Within ML-r²SCAN, amorphous Si57C30N13 at 2.160 g/cm³ (remark: a learned potential made the glass) is found to have a static relative permittivity of 12.1.

Within ML-r²SCAN, a-In0.43Ge0.37Sb0.2 (remark: a learned potential made the glass) is found to have a static relative permittivity of 29.6.

a-Nb0.66Ca0.25B0.09O2.04 was studied in ML-r²SCAN (remark: a learned potential made the glass), where its static relative permittivity equals 18.4.

Within ML-r²SCAN, a-Zr0.87Ba0.09Ti0.04Ox (remark: a learned potential made the glass) is found to have a static relative permittivity of 22.4.

Within ML-r²SCAN, amorphous Zr70H30 at 2.163 g/cm³ (remark: a learned potential made the glass) is found to have a static relative permittivity of 16.5.

a-Sn0.4In0.24Zr0.19Zn0.17O1.71 was studied in ML-r²SCAN (remark: a learned potential made the glass), where its static relative permittivity equals 16.5.

Within ML-r²SCAN, amorphous Mo79Ge21 oxide (remark: a learned potential made the glass) is found to have a static relative permittivity of 10.7.

Within ML-r²SCAN, amorphous silicon phosphorus oxynitride (Si0.93P0.07O1.018N0.678) (remark: a learned potential made the glass) is found to have a static relative permittivity of 5.60.

amorphous Si71B29 oxynitride with 32% N was studied in ML-r²SCAN (remark: a learned potential made the glass), where its static relative permittivity equals 4.72.

amorphous Si81Ti13Cu6 oxide was studied in ML-r²SCAN (remark: a learned potential made the glass), where its static relative permittivity equals 4.79.

a-Se0.83Ta0.09Te0.05Sb0.03 was studied in ML-r²SCAN (remark: a learned potential made the glass), where its static relative permittivity equals 12.5.

a-Hf0.68Ba0.32O1.68 was studied in ML-r²SCAN (remark: a learned potential made the glass), where its static relative permittivity equals 16.3.